{"compound": "GdTe5Mo2OsRh", "space_group": "F-43m", "method": "ML-HSE06 with spin-orbit coupling where it matters, averaged at 300 K, over all directions", "mean hole mass in HSE06 [mₑ]": 0.81}
{"compound": "Cr₅CsS₈", "space_group": "C2/m", "method": "ML-r2SCAN meta-GGA", "hole mass [m_e]": 2.41}
{"compound": "NiTc₂CoBr₂O₈", "space_group": "Pca2₁", "method": "ML-r2SCAN+U", "hole mass [m_e]": 7.0}
{"compound": "CsBa2Cl5", "space_group": "Immm", "method": "ML-r2SCAN+rVV10", "hole mass [m_e]": 4.2}
{"compound": "NaAcSBr2", "space_group": "P4/nmm", "method": "ML-r2SCAN+rVV10", "hole mass [m_e]": 2.42}
{"compound": "Bi₄RuCl₂", "space_group": "I4/m", "method": "ML-r2SCAN+rVV10", "hole mass [m_e]": 2.04}
{"compound": "ZnSi3P2", "space_group": "I-4m2", "method": "ML-r2SCAN+rVV10", "hole mass [m_e]": 0.38}
{"compound": "CaCdSe₂O₈", "space_group": "R3̄", "method": "ML-r2SCAN meta-GGA", "hole mass [m_e]": 3.9}
{"compound": "PtCu₂Tm₂Ba₃O₁₀", "space_group": "C2/m", "method": "ML-r2SCAN meta-GGA", "hole mass [m_e]": 7.5}
{"compound": "NiBa₂TeO₆", "space_group": "Fm3̄m", "method": "ML-r2SCAN+U", "hole mass [m_e]": 2.25}
{"compound": "CoTiF6", "space_group": "R-3", "method": "ML-r2SCAN+U", "hole mass [m_e]": 28.5}
{"compound": "CoMg₁₄CuO₁₆", "space_group": "Pmmm", "method": "ML-r2SCAN+U", "hole mass [m_e]": 3.6}
{"compound": "Sc₆Si₁₀B₁₆O₃₁", "space_group": "C2", "method": "ML-r2SCAN meta-GGA", "hole mass [m_e]": 1.11}
{"compound": "AgBiOSe", "space_group": "Pcca", "method": "ML-r2SCAN meta-GGA", "hole mass [m_e]": 0.95}
{"compound": "C₂H₄N₄", "space_group": "Cc", "method": "ML-r2SCAN+rVV10", "hole mass [m_e]": 7.7}
{"compound": "CeAsO₄Br", "space_group": "C2/m", "method": "ML-r2SCAN meta-GGA", "hole mass [m_e]": 1.55}